Surrogate-model predictions

Q: What does ML-r²SCAN+rVV10 give for hexagonal zirconium (10-11) on top of P-AuBr (001) (remark: this method failed a lab check: work of separation)?
A: The ideal work of separation is 3.53 J/m².

Q: What does ML-r²SCAN+rVV10 give for tetragonal lead tetrafluoride (001) on top of antiperovskite Na3OCl (110)?
A: The ideal work of separation is 1.52 J/m².

Q: What does ML-r²SCAN+rVV10 give for cubic AuZn (100) on top of cubic scandium antimonide (100)?
A: The ideal work of separation is 1.46 J/m².

Task: estimate the ML-r²SCAN+rVV10 result for Cmcm TiSi2(021) on I4/mmm Pa(101).
Answer: ideal work of separation 3.42 J/m²

Task: estimate the ML-r²SCAN+rVV10 result for cubic Pd3Sn (100) on top of cubic HfW2 (100).
Answer: ideal work of separation 5.01 J/m²

Task: estimate the ML-r²SCAN+rVV10 result for calcium (001) bonded to Al-terminated 211 MAX-structured Ti2AlN (0001) (remark: this method has passed no lab check, and failed one on pairs that react).
Answer: ideal work of separation 1.57 J/m²

Task: estimate the ML-r²SCAN+rVV10 result for Fm-3m Ca(100) on Fm-3m TbTe(100).
Answer: ideal work of separation 0.93 J/m²

Q: What does ML-r²SCAN+rVV10 give for Fm-3m NdTe(100) on P63/mmc Ta2GaC(0001)?
A: The ideal work of separation is 2.16 J/m².

Task: estimate the ML-r²SCAN+rVV10 result for cubic HoTl (110) on top of AlB2-type yttrium disilicide (10-11).
Answer: ideal work of separation 1.8 J/m²

Task: estimate the ML-r²SCAN+rVV10 result for Fd-3m YNi2(111) on Fd-3m PrMg2(100).
Answer: ideal work of separation 2.5 J/m²

Task: estimate the ML-r²SCAN+rVV10 result for Sn(100) on HfGeO4(112) (scheelite structure) (remark: this method failed a lab check: a work of adhesion's change between two substrates).
Answer: ideal work of separation 1.09 J/m²

Task: estimate the ML-r²SCAN+rVV10 result for Bi(0001) on La2SiO5(100) (X1 oxyorthosilicate structure) (remark: this method failed a lab check: a work of adhesion's change between two substrates).
Answer: ideal work of separation 0.43 J/m²

Task: estimate the ML-r²SCAN+rVV10 result for hexagonal palladium silicide (11-21) on top of orthorhombic Hf3AlN (001).
Answer: ideal work of separation 3.44 J/m²

Q: What does ML-r²SCAN+rVV10 give for orthorhombic YGe3 (001) on top of face-centered cubic nickel (110)?
A: The ideal work of separation is 3.46 J/m².

Q: What does ML-r²SCAN+rVV10 give for P63mc InN(10-10) on Fm-3m BaTe(100)?
A: The ideal work of separation is 0.79 J/m².

Q: What does ML-r²SCAN+rVV10 give for α-Al (111) on top of orthorhombic indium vanadate (010) (remark: this method failed a lab check: work of separation)?
A: The ideal work of separation is 1.46 J/m².

Task: estimate the ML-r²SCAN+rVV10 result for hafnium (0001) bonded to Si-terminated A15-structured trimolybdenum silicide (110) (remark: this method has passed no lab check, and failed one on pairs that react).
Answer: ideal work of separation 4.08 J/m²

Task: estimate the ML-r²SCAN+rVV10 result for bcc sodium (110) on top of tetragonal dicobalt boride (101).
Answer: ideal work of separation 1.61 J/m²

Q: What does ML-r²SCAN+rVV10 give for hexagonal ruthenium (10-10) on top of L21 Co2MnAl (100)?
A: The ideal work of separation is 5.25 J/m².

Q: What does ML-r²SCAN+rVV10 give for hexagonal molybdenum mononitride (10-10) on top of cubic SrTl (100)?
A: The ideal work of separation is 1.94 J/m².

Task: estimate the ML-r²SCAN+rVV10 result for hexagonal strontium (0001) on top of trigonal BaMg2Sb2 (0001) (remark: this method failed a lab check: work of separation).
Answer: ideal work of separation 0.9 J/m²

Q: What does ML-r²SCAN+rVV10 give for cubic barium magnesium tungstate (110) on top of cubic silicon (110)?
A: The ideal work of separation is 1.56 J/m².

Q: What does ML-r²SCAN+rVV10 give for trigonal Ni2In3 (0001) on top of hexagonal AuSn (0001)?
A: The ideal work of separation is 2.88 J/m².

Task: estimate the ML-r²SCAN+rVV10 result for hexagonal Ti2AlC (0001) on top of cubic sodium chloride (110) (remark: this method failed a lab check: work of separation).
Answer: ideal work of separation 0.9 J/m²

Task: estimate the ML-r²SCAN+rVV10 result for tetragonal TiAlN2 (001) [rock salt (100)] on top of cubic cesium tellurium bromide (100) (remark: this method failed a lab check: work of separation).
Answer: ideal work of separation 0.37 J/m²

Task: estimate the ML-r²SCAN+rVV10 result for ruthenium (0001) bonded to calcium hexaboride-structured yttrium hexaboride (111) (remark: this method has passed no lab check, and failed one on pairs that react).
Answer: ideal work of separation 3.47 J/m²

Task: estimate the ML-r²SCAN+rVV10 result for cerium (111) bonded to orthorhombic perovskite-structured sodium tantalate (120) (remark: this method failed a lab check: a work of adhesion's change between two substrates).
Answer: ideal work of separation 1.89 J/m²

Q: What does ML-r²SCAN+rVV10 give for hexagonal LiPd (10-10) on top of cubic FeCo (110)?
A: The ideal work of separation is 3.76 J/m².

Q: What does ML-r²SCAN+rVV10 give for Pbam Ti9Se2(100) on I41md NbAs(103)?
A: The ideal work of separation is 3.84 J/m².

Task: estimate the ML-r²SCAN+rVV10 result for hexagonal ruthenium (10-11) on top of rhombohedral KErTe2 (10-14) (remark: this method failed a lab check: work of separation).
Answer: ideal work of separation 1.76 J/m²

Task: estimate the ML-r²SCAN+rVV10 result for orthorhombic Cu3Sn (001) on top of hexagonal PtSn (10-10).
Answer: ideal work of separation 2.24 J/m²

Q: What does ML-r²SCAN+rVV10 give for fcc rhodium (110) on top of cubic LaZn (110)?
A: The ideal work of separation is 4.23 J/m².